Estimates, from a fitted model

# ML-estimated E_g [eV]; ML-estimated volume per atom [Å³/atom]; ML-estimated melting point [K]
Ca<sub>3</sub>AlN<sub>3</sub> is 2.74 15.1 1724
RbPbI<sub>2.8</sub>Br<sub>0.2</sub> is 1.92 43 718
Ag<sub>0.65</sub>Bi<sub>0.45</sub>I<sub>0.5</sub>Cl<sub>1.5</sub> is 2.20 29 623
Hg0.3Zn0.7Cr2Se4 is 1.04 21 1453
K<sub>2</sub>Ta<sub>14.94</sub>Nb<sub>0.06</sub>O<sub>32</sub> is 0.34 12.5 2040
Zn0.8Be0.2Se is 3.11 21 1637
Cu<sub>3</sub>NbS<sub>3.9</sub>O<sub>0.1</sub> is 2.55 20 1412
Cs<sub>2</sub>SmNaI<sub>5.88</sub>Cl<sub>0.12</sub> is 3.53 46 922
Zn<sub>2</sub>GeSe<sub>4</sub> is 2.11 24 1233
Ni<sub>0.99</sub>Cu<sub>0.01</sub>P<sub>2</sub>O<sub>6</sub> is 4.67 11.5 1328
La<sub>3</sub>Nb<sub>3</sub>PbO<sub>14</sub> is 3.62 13.8 1744
Rb<sub>2</sub>Si<sub>2</sub>Hg<sub>3</sub>S<sub>8</sub> is 2.85 26 922
SrSnO<sub>2</sub> is 2.38 18.4 1400
CsSn<sub>0.4</sub>Ge<sub>0.6</sub>Br<sub>3</sub> is 2.08 37 702
Sr4Sn3O10 is 4.11 13.7 2149
Pr<sub>2</sub>Ti<sub>2</sub>O<sub>7</sub> is 3.42 12.4 1980
Al<sub>0.576</sub>In<sub>0.13</sub>Ga<sub>0.23</sub>B<sub>0.064</sub>N is 4.07 11.0 2037
Ti<sub>0.13</sub>Te<sub>0.87</sub>O<sub>2</sub> is 3.47 14.2 1008
BaGe<sub>0.05</sub>N<sub>10</sub>Si<sub>6.95</sub> is 4.23 11.8 2184
CdIn<sub>2</sub>SiAs<sub>4</sub> is 0.97 26 1128
YPSe<sub>2</sub>O<sub>2</sub> is 2.97 20 1201
Ga<sub>0.1</sub>In<sub>0.9</sub>P is 1.48 25 1260
Cd<sub>0.81</sub>Zn<sub>0.19</sub>Se is 1.81 27 1450
Ba<sub>3</sub>SrZr<sub>5</sub>Si<sub>4</sub>O<sub>22</sub> is 5.43 14.0 2088
MnCl is 3.01 21 928
K<sub>0.98</sub>In<sub>0.02</sub>MgCl<sub>3</sub> is 7.47 24 820
NaMn<sub>2</sub>Si<sub>2</sub>HS<sub>7</sub> is 3.16 21 1068
Bi1.28Sb0.72Se3 is 0.76 28 956
CuSPbF [P4/nmm] is 1.83 17.4 1096
Ag<sub>3</sub>NbS<sub>3.31</sub>Se<sub>0.69</sub> is 2.27 25 1134
KMg<sub>2</sub>O<sub>2</sub> [Imma] is 4.15 13.6 1778
LaHoFe<sub>2</sub>O<sub>6</sub> is 2.03 11.8 1953